According to ML-r2SCAN+rVV10 with HSE06 band edges, I4/mcm Nb5Ge3(110) on F-43m CdS(110) (remark: this method failed a lab check) has an electron barrier height of 0.03 eV.
According to ML-r2SCAN+rVV10 with HSE06 band edges, cubic FeCo(110)/cuprite cuprous oxide (110) (remark: this method failed a lab check) has an electron barrier height of 0.95 eV.
At the ML-r2SCAN+rVV10 with HSE06 band edges level, tetragonal titanium aluminide (101)/rhombohedral cadmium cyanamide (01-12) (remark: this method failed a lab check) shows an electron barrier height of 1.53 eV.
At the ML-r2SCAN+rVV10 with HSE06 band edges level, orthorhombic Ru2Si(001)/cubic zirconium oxysulfide (110) (remark: this method failed a lab check) shows an electron barrier height of 1.05 eV.
At the ML-r2SCAN+rVV10 with HSE06 band edges level, hexagonal Ta2AlC(0001)/monoclinic yttrium disilicate (010) (remark: this method failed a lab check) shows an electron barrier height of 2.02 eV.
At the ML-r2SCAN+rVV10 with HSE06 band edges level, Immm Ti3B4(001) on I-42d ZnSnP2(101) (remark: this method failed a lab check) shows an electron barrier height of 0.92 eV.
At the ML-r2SCAN+rVV10 with HSE06 band edges level, cubic calcium(111)/rock-salt lithium fluoride (100) (remark: this method failed a lab check) shows an electron barrier height of 4.04 eV.
At the ML-r2SCAN+rVV10 with HSE06 band edges level, tetragonal titanium diantimonide (112)/zinc-blende zinc telluride (110) (remark: this method failed a lab check) shows an electron barrier height of 1.19 eV.
At the ML-r2SCAN+rVV10 with HSE06 band edges level, C15 YRh2(111)/rhombohedral cuprous ferrite (01-12) (remark: this method failed a lab check) shows an electron barrier height of 0.78 eV.
At the ML-r2SCAN+rVV10 with HSE06 band edges level, tetragonal niobium phosphide (001)/cubic TbNiSb(110) (remark: this method failed a lab check; 4f levels left out) shows an electron barrier height of 0.21 eV.
At the ML-r2SCAN+rVV10 with HSE06 band edges level, hexagonal PtSb(10-11)/rhombohedral alumina(0001) (remark: this method failed a lab check) shows an electron barrier height of 5.11 eV.
At the ML-r2SCAN+rVV10 with HSE06 band edges level, R-3m PtCoO2(01-12) on C2/m Al2O3(100) (remark: this method failed a lab check) shows an electron barrier height of 3.23 eV.
According to ML-r2SCAN+rVV10 with HSE06 band edges, Pm-3m CoAl(110) on Pnma LaGaO3(100) (remark: this method failed a lab check) has an electron barrier height of 1.75 eV.
According to ML-r2SCAN+rVV10 with HSE06 band edges, orthorhombic FeAl3Si2(001)/tetragonal calcium hydride chloride (001) (remark: this method failed a lab check) has an electron barrier height of 1.41 eV.
At the ML-r2SCAN+rVV10 with HSE06 band edges level, orthorhombic chromium monoboride (111)/tetragonal nickel fluoride (110) (remark: this method failed a lab check) shows an electron barrier height of 2.68 eV.
According to ML-r2SCAN+rVV10 with HSE06 band edges, marcasite-type copper diselenide (001)/rhombohedral KTbS2(10-11) (remark: this method failed a lab check; 4f levels left out) has an electron barrier height of 1.78 eV.
According to ML-r2SCAN+rVV10 with HSE06 band edges, orthorhombic Pd3S(110)/cubic Mg3NF3(100) (remark: this method failed a lab check) has an electron barrier height of 3.04 eV.
At the ML-r2SCAN+rVV10 with HSE06 band edges level, P-6m2 WC(10-10) on R-3m Ca2AsI(0001) (remark: this method failed a lab check) shows an electron barrier height of 1.77 eV.
According to ML-r2SCAN+rVV10 with HSE06 band edges, orthorhombic ruthenium diboride (100)/tetragonal Cu2HgSiTe4(001) (remark: this method failed a lab check) has an electron barrier height of 0.18 eV.
According to ML-r2SCAN+rVV10 with HSE06 band edges, body-centered tetragonal indium(101)/orthorhombic ZrGeTe4(010) (remark: this method failed a lab check) has an electron barrier height of 0.38 eV.
At the ML-r2SCAN+rVV10 with HSE06 band edges level, orthorhombic copper germanide (001)/cubic rubidium iodide (100) (remark: this method failed a lab check) shows an electron barrier height of 2.32 eV.
According to ML-r2SCAN+rVV10 with HSE06 band edges, Fm-3m Al(111) on R-3m RbLuSe2(0001) (remark: this method failed a lab check) has an electron barrier height of 2.67 eV.
According to ML-r2SCAN+rVV10 with HSE06 band edges, monoclinic Ta2Se3(10-1)/trigonal selenium(10-10) (remark: this method failed a lab check) has an electron barrier height of 0.79 eV.
At the ML-r2SCAN+rVV10 with HSE06 band edges level, hexagonal zirconium(0001)/cubic K2Pt(111) (remark: this method failed a lab check) shows an electron barrier height of 0.14 eV.